Estimates, from a fitted model

# ML-estimated thermal conductivity κ [W/(cm K)]; ML-estimated polycrystalline bulk modulus [gigapascals]
In0.8Al0.2Ni2: 0.18 160
Co2MgN: 0.13 160
sodium bismuth fluoride: 0.011 54
LiAgS: 0.012 54
AgIn5O8: 0.066 160
RbSmS1.25Se0.75: 0.020 42
Zn0.11Cu0.89Ti2O5 (space group Cmcm): 0.029 160
Gd4K2Na2O13Ta2: 0.016 90
OPrSbSe2 (space group P4/nmm): 0.015 60
O7Sc0.6Si2Yb1.4: 0.039 160
diphosphorus trisulfide: 0.029 14
Li2O6SeZr: 0.036 120
HoTe2Tl: 0.010 33
MgPb6Se3I6Br2: 0.0029 23
OSb3Sn4: 0.11 47
HLuO2: 0.042 110
Hf5Si4: 0.17 150
BiRbTe2: 0.0068 28
AgGa2S2Se2Tl: 0.0048 45
AgCu7Mg3O13: 0.043 130
RbAg2I3 (space group Pnma): 0.0016 12
Cl6Se: 0.013 9
Hf2S7Sm2: 0.010 90
Ag3Br3HI: 0.0022 20